Estimates, from a fitted model

# ML-estimated E_g [eV]
ScYB2O6 is 6.29
Yb2Sc4S9 is 1.83
Ba6Ga32O21 is 1.64
Bi0.26Eu0.74VO4 is 2.88
Sr4As3S8Cl is 2.34
La9MnIn2GaS19 is 2.18
La3GaHgS7 is 2.68
LiFeN2O7 (P21, monoclinic) is 2.67
La2Si2Te7 is 1.02
In0.2Al0.8P is 2.41
Na2PbF4 is 5.47
LiZnAsS4 is 2.60
RbBiP2Se6 is 1.67
Ge0.4Sn0.6S is 1.32
ordered Cd0.25Hg0.75Te is 0.13
TeP is 1.15